ML-r²SCAN+rVV10, against HSE06's band edges predicts that substitutional iron on the cobalt site (Fe_{Co}) in Rh2CoSe4 (space group Fd-3m) has a trap depth of the deepest defect level, relative to the nearest band edge of 0.361 eV.